Rough figures, taken from calculations and perturbed at random

approximate HSE06 predicts that a complex of a Ta_Hf substitution and Zr on the Hf site in monoclinic HfO2 has a neutral binding energy of -0.11 eV.
approximate HSE06 predicts that Ti substituting for Hf beside N substituting for O in HfZrO4 (space group Pc) (an ordered alloy) has an energy lowering upon pairing, N_O(-1) + Ti_Hf(0) → N_O–Ti_Hf(-1) of 0.29 eV.